a-Sm$_{0.6}$Ta$_{0.4}$O$_{1.9}$ on top of single-layer WSe$_{2}$ | ML-r2SCAN with hybrid band edges (remark: a learned potential made the glass; this method failed a lab check; 4f levels left out) | conduction band offset (Sm$_{0.6}$Ta$_{0.4}$O$_{1.9}$ minus WSe$_{2}$): 1.92 eV
amorphous Ti0.9Y0.1O1.95 on monolayer MoSe2 | ML-r2SCAN with hybrid band edges (remark: a learned potential made the glass; this method failed a lab check) | conduction band offset (Ti$_{0.9}$Y$_{0.1}$O$_{1.95}$ minus MoSe$_{2}$): 0.19 eV
a-Y$_{0.6}$Ti$_{0.4}$O$_{1.7}$ on top of Si | ML-r2SCAN with hybrid band edges (remark: a learned potential made the glass; this method failed a lab check) | conduction band offset (Y$_{0.6}$Ti$_{0.4}$O$_{1.7}$ minus Si): 1.03 eV
a-Sn$_{0.9}$B$_{0.1}$O$_{1.95}$ on top of GaN | ML-r2SCAN with hybrid band edges (remark: a learned potential made the glass; this method failed a lab check) | conduction band offset (Sn$_{0.9}$B$_{0.1}$O$_{1.95}$ minus GaN): -1.04 eV
a-YO$_{0.91}$N$_{0.39}$ on top of 3C-SiC | ML-r2SCAN with hybrid band edges (remark: a learned potential made the glass; this method failed a lab check) | conduction band offset (Y$_{1}$O$_{0.91}$N$_{0.39}$ minus 3C-SiC): 1.60 eV
a-Al$_{0.8}$Zn$_{0.2}$O$_{1.4}$ on top of InGaAs$_{2}$ | ML-r2SCAN with hybrid band edges (remark: a learned potential made the glass; this method failed a lab check) | conduction band offset (Al$_{0.8}$Zn$_{0.2}$O$_{1.4}$ minus InGaAs$_{2}$): 2.43 eV
a-HfO$_{1.22}$N$_{0.52}$ on top of Si | ML-r2SCAN with hybrid band edges (remark: a learned potential made the glass; this method failed a lab check) | conduction band offset (Hf$_{1}$O$_{1.22}$N$_{0.52}$ minus Si): 1.00 eV
a-La$_{0.9}$Y$_{0.1}$O$_{1.5}$ on top of Ge$_{7}$Sn | ML-r2SCAN with hybrid band edges (remark: a learned potential made the glass; this method failed a lab check) | conduction band offset (La$_{0.9}$Y$_{0.1}$O$_{1.5}$ minus Ge$_{7}$Sn): 3.12 eV
a-Mg$_{0.6}$Zr$_{0.4}$O$_{1.4}$ on top of Ga$_{2}$AsP | ML-r2SCAN with hybrid band edges (remark: a learned potential made the glass; this method failed a lab check) | conduction band offset (Mg$_{0.6}$Zr$_{0.4}$O$_{1.4}$ minus Ga$_{2}$AsP): 1.49 eV
amorphous Hf0.8Ga0.2O1.9 on GaN | ML-r2SCAN with hybrid band edges (remark: a learned potential made the glass; this method failed a lab check) | conduction band offset (Hf$_{0.8}$Ga$_{0.2}$O$_{1.9}$ minus GaN): 1.75 eV
a-Ga$_{0.8}$Mg$_{0.2}$O$_{1.4}$ on top of single-layer WS$_{2}$ | ML-r2SCAN with hybrid band edges (remark: a learned potential made the glass; this method failed a lab check) | conduction band offset (Ga$_{0.8}$Mg$_{0.2}$O$_{1.4}$ minus WS$_{2}$): 0.34 eV
a-Sc$_{0.8}$Si$_{0.2}$O$_{1.6}$ on top of single-layer MoTe$_{2}$ | ML-r2SCAN with hybrid band edges (remark: a learned potential made the glass; this method failed a lab check) | conduction band offset (Sc$_{0.8}$Si$_{0.2}$O$_{1.6}$ minus MoTe$_{2}$): 2.21 eV
a-Ga$_{0.5}$B$_{0.5}$O$_{1.09}$N$_{0.27}$ on top of single-layer WS$_{2}$ | ML-r2SCAN with hybrid band edges (remark: a learned potential made the glass; this method failed a lab check) | conduction band offset (Ga$_{0.5}$B$_{0.5}$O$_{1.09}$N$_{0.27}$ minus WS$_{2}$): 0.99 eV
amorphous La0.6Y0.4O0.91N0.39 on GaN | ML-r2SCAN with hybrid band edges (remark: a learned potential made the glass; this method failed a lab check) | conduction band offset (La$_{0.6}$Y$_{0.4}$O$_{0.91}$N$_{0.39}$ minus GaN): 0.63 eV
a-Si$_{0.8}$Hf$_{0.2}$O$_{2}$ on top of single-layer MoSe$_{2}$ | ML-r2SCAN with hybrid band edges (remark: a learned potential made the glass; this method failed a lab check) | conduction band offset (Si$_{0.8}$Hf$_{0.2}$O$_{2}$ minus MoSe$_{2}$): 2.48 eV
amorphous Sn0.8Ta0.2O2.1 on 4H-SiC | ML-r2SCAN with hybrid band edges (remark: a learned potential made the glass; this method failed a lab check) | conduction band offset (Sn$_{0.8}$Ta$_{0.2}$O$_{2.1}$ minus 4H-SiC): -1.39 eV
amorphous Dy0.9Zr0.1O1.55 on Si | ML-r2SCAN with hybrid band edges (remark: a learned potential made the glass; this method failed a lab check; 4f levels left out) | conduction band offset (Dy$_{0.9}$Zr$_{0.1}$O$_{1.55}$ minus Si): 1.55 eV
a-Lu$_{0.5}$Zr$_{0.5}$O$_{1.5}$N$_{0.17}$ on top of 3C-SiC | ML-r2SCAN with hybrid band edges (remark: a learned potential made the glass; this method failed a lab check) | conduction band offset (Lu$_{0.5}$Zr$_{0.5}$O$_{1.5}$N$_{0.17}$ minus 3C-SiC): 2.23 eV
a-Hf$_{0.6}$Lu$_{0.4}$O$_{1.54}$N$_{0.17}$ on top of SiGe | ML-r2SCAN with hybrid band edges (remark: a learned potential made the glass; this method failed a lab check) | conduction band offset (Hf$_{0.6}$Lu$_{0.4}$O$_{1.54}$N$_{0.17}$ minus SiGe): 2.01 eV
amorphous Ta2Be2O7 on GaN | ML-r2SCAN with hybrid band edges (remark: a learned potential made the glass; this method failed a lab check) | conduction band offset (Ta$_{2}$Be$_{2}$O$_{7}$ minus GaN): 1.65 eV
a-Al$_{0.5}$Er$_{0.5}$O$_{0.33}$N$_{0.78}$ on top of GaN | ML-r2SCAN with hybrid band edges (remark: a learned potential made the glass; this method failed a lab check; 4f levels left out) | conduction band offset (Al$_{0.5}$Er$_{0.5}$O$_{0.33}$N$_{0.78}$ minus GaN): 0.82 eV
a-Ir$_{0.6}$Ba$_{0.4}$O$_{1.6}$ on top of 4H-SiC | ML-r2SCAN with hybrid band edges (remark: a learned potential made the glass; this method failed a lab check) | conduction band offset (Ir$_{0.6}$Ba$_{0.4}$O$_{1.6}$ minus 4H-SiC): 0.26 eV
a-Y$_{0.9}$Ge$_{0.1}$O$_{1.55}$ on top of single-layer MoTe$_{2}$ | ML-r2SCAN with hybrid band edges (remark: a learned potential made the glass; this method failed a lab check) | conduction band offset (Y$_{0.9}$Ge$_{0.1}$O$_{1.55}$ minus MoTe$_{2}$): 2.69 eV
a-Ta$_{0.9}$Y$_{0.1}$O$_{2.4}$ on top of Ge | ML-r2SCAN with hybrid band edges (remark: a learned potential made the glass; this method failed a lab check) | conduction band offset (Ta$_{0.9}$Y$_{0.1}$O$_{2.4}$ minus Ge): 1.70 eV
amorphous Al0.8Nb0.2O1.7 on 4H-SiC | ML-r2SCAN with hybrid band edges (remark: a learned potential made the glass; this method failed a lab check) | conduction band offset (Al$_{0.8}$Nb$_{0.2}$O$_{1.7}$ minus 4H-SiC): 0.44 eV
a-Sc$_{0.7}$Nb$_{0.3}$O$_{1.8}$ on top of Si | ML-r2SCAN with hybrid band edges (remark: a learned potential made the glass; this method failed a lab check) | conduction band offset (Sc$_{0.7}$Nb$_{0.3}$O$_{1.8}$ minus Si): 0.75 eV
a-Ti$_{0.8}$Al$_{0.2}$O$_{1.9}$ on top of single-layer MoS$_{2}$ | ML-r2SCAN with hybrid band edges (remark: a learned potential made the glass; this method failed a lab check) | conduction band offset (Ti$_{0.8}$Al$_{0.2}$O$_{1.9}$ minus MoS$_{2}$): 0.61 eV
a-Ho$_{2}$O$_{3}$ on top of Si | ML-r2SCAN with hybrid band edges (remark: a learned potential made the glass; this method failed a lab check; 4f levels left out) | conduction band offset (Ho$_{2}$O$_{3}$ minus Si): 1.48 eV
a-Si$_{0.8}$Tm$_{0.2}$O$_{1.9}$ on top of InP | ML-r2SCAN with hybrid band edges (remark: a learned potential made the glass; this method failed a lab check; 4f levels left out) | conduction band offset (Si$_{0.8}$Tm$_{0.2}$O$_{1.9}$ minus InP): 3.97 eV
a-Ta$_{0.7}$Ga$_{0.3}$O$_{2.2}$ on top of Ge | ML-r2SCAN with hybrid band edges (remark: a learned potential made the glass; this method failed a lab check) | conduction band offset (Ta$_{0.7}$Ga$_{0.3}$O$_{2.2}$ minus Ge): 1.81 eV
a-Ga$_{0.9}$Ba$_{0.1}$Te$_{1.45}$ on top of Ge | ML-r2SCAN with hybrid band edges (remark: a learned potential made the glass; this method failed a lab check) | conduction band offset (Ga$_{0.9}$Ba$_{0.1}$Te$_{1.45}$ minus Ge): 1.46 eV
amorphous Zn0.8Ba0.2S1 on 4H-SiC | ML-r2SCAN with hybrid band edges (remark: a learned potential made the glass; this method failed a lab check) | conduction band offset (Zn$_{0.8}$Ba$_{0.2}$S$_{1}$ minus 4H-SiC): 0.20 eV